In place of calculations or measurements, all entries below give a machine-learned model's estimate of what the named method would yield. Some random noise has been added.

Here the binding energy (neutral pair relative to its separate neutral parts, positive if bound) for rutile SnO2 containing one Nb atom in an interstitial position and the N_O substitutional defect as nearest neighbours is given by ML-estimated HSE06 as about 3.5 eV.
Estimated pair binding energy (neutral charge states, negative if unbound) for the C interstitial and substitutional Ni on the Ce site side by side in fluorite CeO2 (ML-estimated HSE06): 3.2 eV.
In this work, the pairwise binding energy for quartz-type GeO2 containing the V_O defect and a single Ti atom replacing Ge as nearest neighbours (remark: all defects neutral) at the ML-estimated HSE06 level is -0.20 eV.
We report the ML-estimated HSE06 pair dissociation energy (energy needed to split the neutral pair into isolated neutral defects) for a pair of adjacent defects in orthorhombic Si2N2O comprising C at a site normally held by N and an interstitial Mn atom as 5.3 eV.
The entry for the first-neighbour pair formed by Co substituting for Cu and the Nb-on-Cu substitution in cuprite Cu2O records the ML-estimated HSE06 binding energy (drop in energy from two distant neutral defects to one neutral pair) as 2.1 eV.
Property: binding energy (energy released when two neutral defects form a neutral pair); system: the Cu_Mo substitutional defect with one Sb atom in place of a host Mo atom as its nearest neighbour in MoS2 (P63/mmc); ML-estimated HSE06 value: about 0.72 eV.
At the ML-estimated HSE06 level, the defect-pair binding energy (all species neutral, positive for attraction) for the Fe interstitial and an interstitial Ti atom in adjacent positions in the quartz-type GeO2 lattice is about -0.30 eV.
The ML-estimated HSE06 data give the neutral-pair binding energy for the 1NN complex of a single Cr atom replacing Ti with a single Ta atom replacing Sr in SrTiO3 as 2.8 eV.
Here the neutral-state binding energy for a pair of adjacent defects in bixbyite In2O3 comprising a single vanadium interstitial and N substituting for O is given by ML-estimated HSE06 as about 3.37 eV.
The ML-estimated HSE06 functional places the binding energy (cost of moving the two defects far apart, all species neutral) for an interstitial Mn atom and the Li_Ce substitutional defect in adjacent positions in the fluorite CeO2 lattice at about 4.89 eV.
Here the neutral-pair binding energy (positive when the pair is more stable than its separate neutral parts) for the first-neighbour pair formed by Zn occupying one Cu site and an extra Hf atom between lattice sites in cuprite Cu2O is given by ML-estimated HSE06 as about 1.0 eV.
We report the ML-estimated HSE06 binding energy (energy released when two neutral defects form a neutral pair) for the P-on-Cd substitution with an extra Mo atom between lattice sites as its nearest neighbour in zinc-blende CdTe as 2.9 eV.
